Values estimated by a neural network for real and hypothetical materials (not simulated directly).

Hf(MoO4)2 (Pnma)
functional: ML-DFT (r2SCAN)
static dielectric constant κ: 11.7

BaAg2P4O12 (P4/nbm)
functional: ML-DFT (r2SCAN)
static dielectric constant κ: 7.6

Ba₁₉Cs₂O₃₈SiSn₈ (P2₁)
functional: ML-DFT (r2SCAN)
static dielectric constant κ: 18.3

CaHfO₈V₂ (I4̄)
functional: ML-r2SCAN and HSE06
static dielectric constant κ: 17.7

CaF₄K₂ (Ama2)
functional: ML-DFT (r2SCAN)
static dielectric constant κ: 7.1

Cr₂Gd₄O₃Te₆ (R3̄c)
functional: ML-DFT (r2SCAN)
static dielectric constant κ: 25.4

BaF₂SSr (P3m1)
functional: ML-DFT (r2SCAN)
static dielectric constant κ: 9.5

yttrium(III) telluride (Fddd)
functional: ML-r2SCAN and r2SCAN+rVV10
static dielectric constant κ: 16.1